Output of a DFT surrogate for known or invented materials

ML-r2SCAN gives a (001)-oriented surface of Rh₃RuZnNbCa₃ (P1, No. 1) an electron work function of 2.86 eV.

ML-r2SCAN predicts that a neutral vacant Te site (Va_{Te}) in AlInCdTe₄ (I4̄, No. 82) (μ_Te at the Te-rich limit) has a formation enthalpy of 2.25 eV.

ML-r2SCAN+rVV10 gives RbAc3GeTe3 (R3m) a bulk elastic modulus of 37.3 GPa.

ML-r2SCAN+rVV10 gives amorphous Si₂₄.₃La₁₀.₉O₆₄.₉ (remark: a learned potential made the glass) a modulus of elasticity of 70 GPa.

ML-r2SCAN gives Al₄Sc₂Ba₂Se₇S₄ (P1̄, No. 2) a hole effective mass of 1.32 m_0.

ML-r2SCAN+rVV10 with HSE06 band edges gives monolayer PbI2 on TiN(110) (remark: this method failed a lab check) an n-type barrier height of 0.61 eV.

ML-r2SCAN gives InGaNi2IrPd2Pt (C2) a G of 62 GPa.

ML-r2SCAN+D3 predicts that amorphous silicon-arsenic-sulfur (15 at.% Si, 28 at.% As and 57 at.% S) (remark: a learned potential made the glass) has an energy of formation of -0.31 eV per atom.

ML-HSE06 predicts that Zr2O(PO4)2 (Pmm2) has a clamped-ion dielectric permittivity ε(∞) of 2.88.

ML-r2SCAN+rVV10 with HSE06 band edges predicts that cubic potassium chloride (100) on orthorhombic dicesium trisulfide (010) has a ΔEv (film relative to the substrate) of -3.09 eV.

an ML model of a dielectric-dependent hybrid with spin–orbit coupling predicts that the Ba₀.₅Pb₀.₅SnO₃/bismuth scandate heterojunction, (001) orientation, at the in-plane lattice constant of BaSnO₃ (remark: this method failed a lab check) has a ΔEv (first layer relative to the second layer) of -0.67 eV.

ML-r2SCAN+rVV10 gives amorphous Y54Si39B7 oxide (remark: a learned potential made the glass) a formation energy E_f of -3.45 eV per atom.